A fitted model's guesses for real and hypothetical materials

## C₃H₁₀N₁₀O₂ (space group P-1, no. 2)
ML-hybrid DFT (HSE06) results
estimated band gap: 4.3 eV

## Ge₅Te₇I (space group Cm, no. 8)
ML-hybrid DFT (HSE06) results
estimated band gap: 0.0 eV

## InCl3 (space group Cmcm)
ML-hybrid DFT (HSE06) results
estimated band gap: 4.2 eV

## Y₅Al₆CoN₁₂O₆ (space group P2₁, no. 4)
ML-hybrid DFT (HSE06) results
estimated band gap: 1.8 eV

## Sc2SnTe5 (space group Cm)
ML-hybrid DFT (HSE06) results
estimated band gap: 0.0 eV

## Mg4PS2Cl (space group P-3)
ML-hybrid DFT (HSE06) results
estimated band gap: 3.0 eV

## SnTeO₄ (space group P2₁/c, no. 14)
ML-hybrid DFT (HSE06) results
estimated band gap: 2.8 eV

## Sr(IO₃)₂·H₂O (space group C2/c, no. 15)
ML-hybrid DFT (HSE06) results
estimated band gap: 5.2 eV

## Rb₂Ag₂ThS₄ (space group C2/m, no. 12)
ML-hybrid DFT (HSE06) results
estimated band gap: 2.5 eV

## TiGe₄P₈Pb₃ (space group P-3m1, no. 164)
ML-HSE06+D3 results
estimated band gap: 0.0 eV

## Ni₃FeS₄ (space group P-43m, no. 215)
ML-hybrid DFT (HSE06) results
estimated band gap: 0.0 eV

## RbK₂LuV₂O₈ (space group P-3m1, no. 164)
ML-hybrid DFT (HSE06) results
estimated band gap: 5.0 eV

## Ba₂Ca₄In₃Sb₃S₁₅ (space group Cmc2₁, no. 36)
ML-hybrid DFT (HSE06) results
estimated band gap: 2.2 eV

## Y6O6Se2BrF (space group R3m)
ML-hybrid DFT (HSE06) results
estimated band gap: 2.8 eV

## Ra₂YReO₆ (space group Fm-3m, no. 225)
ML-hybrid DFT (HSE06) results
estimated band gap: 0.7 eV

## C₆H₁₆Cl₄ZnO₂ (space group C2/c, no. 15)
ML-hybrid DFT (HSE06) results
estimated band gap: 6.5 eV

## La4SiGeO10 (space group C2)
ML-hybrid DFT (HSE06) results
estimated band gap: 5.8 eV

## Nb₃VO₁₀ (space group C2/c, no. 15)
ML-evGW0 results
estimated band gap: 3.7 eV

## Na2Y3Ga2AgS10 (space group P21/m)
ML-hybrid DFT (HSE06) results
estimated band gap: 0.9 eV

## Cr₂Sn₄Te₆Se₆S₃ (space group P-62m, no. 189)
ML-HSE06 with spin-orbit coupling results
estimated band gap: 0.0 eV

## LiKTiO₃ (space group C2/m, no. 12)
ML-hybrid DFT (HSE06) results
estimated band gap: 5.4 eV

## Y2SnS4 (space group C2/m)
ML-hybrid DFT (HSE06) results
estimated band gap: 1.7 eV

## YAg₂FeO₄ (space group P-3m1, no. 164)
ML-hybrid DFT (HSE06) results
estimated band gap: 2.6 eV

## Rb₃FrMg₂H₈ (space group P-3m1, no. 164)
ML-hybrid DFT (HSE06) results
estimated band gap: 4.5 eV

## Li₂PuMg₃GeO₈ (space group R3c, no. 161)
ML-hybrid DFT (HSE06) results
estimated band gap: 3.1 eV

## Mg₄N₄S (space group P2₁2₁2₁, no. 19)
ML-DD-RSH-CAM with spin-orbit coupling results
estimated band gap: 3.5 eV

## UGe₃Te₆ (space group P2₁/m, no. 11)
ML-hybrid DFT (HSE06) results
estimated band gap: 0.4 eV

## Co₃AgSO₆ (space group P6₃/mmc, no. 194)
ML-hybrid DFT (HSE06) results
estimated band gap: 3.1 eV

## NaInP₂Se₆ (space group P-3, no. 147)
ML-hybrid DFT (HSE06) results
estimated band gap: 2.1 eV

## NaB6Al2TaN10 (space group R3m)
ML-hybrid DFT (HSE06) results
estimated band gap: 2.0 eV

## Ta₉As₂S₆ (space group P-62m, no. 189)
ML-hybrid DFT (HSE06) results
estimated band gap: 0.0 eV

## cuprous aluminum tetrabromide (space group Pnma, no. 62)
ML-hybrid DFT (HSE06) results
estimated band gap: 4.0 eV